Crystal & Symmetry & System & Functional & Remark & Result \\
\hline
carbon in rhodium at 500 K & - & - & ML-r²SCAN & - & grain boundary segregation free energy -0.77 eV \\
Sc on CdS(000-1) & - & - & ML-r²SCAN & - & interface energy E_int -3.73 J/m^2 \\
Y6Ge2Te3Se & P4/mmm & - & ML-HSE & - & estimated band gap Eg 0.00 eV \\
BaCr2O7 & P21 & - & ML-HSE & - & estimated band gap Eg 3.98 eV \\
Ca2Hg2Ti3GeO12 & P21/c & - & ML-r2SCANh & without LO-TO splitting & maximum zone-center phonon frequency (no LO-TO splitting) 836 cm⁻¹ \\
TiRh2 & P63/mmc & - & ML-PBEsol + spin-orbit coupling & - & electron-phonon resistivity at 300 K 54 uOhm cm \\
AgInZn2Se4 & I-42m & - & ML-r2SCAN+rVV10 & - & estimated band gap Eg 0.97 eV \\
non-crystalline Mg0.39In0.32W0.21Sc0.08Ox & - & - & ML-r2SCAN with HSE06's shift & a learned potential made the glass; this method failed a lab check & estimated Tauc gap 4.04 eV \\
Mg3(AsO4)2 & R-3m & (01-15) slab, from the bulk band edges & ML-HSE & - & IP 9.24 eV \\
Si4H6CuN6Na2O4 & P2/c & - & ML-r2SCAN+rVV10 & - & modulus of elasticity in shear 27.1 GPa \\
Li2GaOF4 & Pm & - & ML-HSE & - & estimated band gap Eg 4.55 eV \\
a-Y–Mo (73 at.% Y and 27 at.% Mo) & - & - & ML-r²SCAN & a learned potential made the glass & energy of formation from the elements 0.25 eV/atom \\
LuB2/In2AsP (001) stack & - & - & ML-r²SCAN & - & interface energy E_int 0.61 J/m^2 \\
Ba2CrCu5S6 & C2/m & (310) surface, from the bulk band edges & ML-HSE & - & IP 4.78 eV \\
junction between SiSn (12.5% Sn) and AlGaAs (31.25% Al), strained to Si0.8125Ge0.1875 (001) & - & - & ML-HSE06 + spin-orbit coupling & this method failed a lab check & VBO (Si0.875Sn0.125 − Al0.3125Ga0.6875As) 0.18 eV \\
Hf2Zr4Sc3N9 & C2/m & - & ML-r²SCAN & - & estimated band gap Eg 0.00 eV \\